Quick answer: CuSn3Yb5 has a room-temperature ML-estimated Debye temperature θ_D of 190 K. Quick answer: AgGaS4Sn has a room-temperature ML-estimated energy gap of 2.47 eV. Quick answer: As3O9RbZn has a room-temperature ML-estimated coefficient of linear thermal expansion of 8.7 10⁻⁶/K. Quick answer: PtB6 has a room-temperature ML-estimated volume per atom of 7.9 Å^3. Quick answer: tetragonal Ce3Si2 (P4/mbm, tetragonal) has a room-temperature ML-estimated Young's modulus of 79 GPa. Quick answer: IrV8 has a room-temperature ML-estimated melting point of 2021 kelvins. Quick answer: GaNi2N has a room-temperature ML-estimated bulk modulus of 213 GPa. Quick answer: SrFPbYO3 has a room-temperature ML-estimated thermal conductivity k of 0.79 W m⁻¹ K⁻¹. Quick answer: BaMn2P4O14 has a room-temperature ML-estimated volume per atom of 13.8 Å^3. Quick answer: Ru0.985Cu0.015O2 has a room-temperature ML-estimated energy gap of 0.94 eV. Quick answer: Al5O12Sm3 has a room-temperature ML-estimated thermal conductivity k of 8.5 W m⁻¹ K⁻¹. Quick answer: B3ErNi4O10 has a room-temperature ML-estimated thermal conductivity k of 2.86 W m⁻¹ K⁻¹. Quick answer: Mo(CoS2)2 has a room-temperature ML-estimated highest zone-center phonon frequency of 456 cm-1. Quick answer: Cd7Lu6SeTe15 has a room-temperature ML-estimated energy gap of 1.34 eV. Quick answer: orthorhombic Al2Co [Cmcm, orthorhombic] has a room-temperature ML-estimated Debye temperature θ_D of 730 K. Quick answer: RbNaP2PbO7 has a room-temperature ML-estimated Young's modulus of 56 GPa.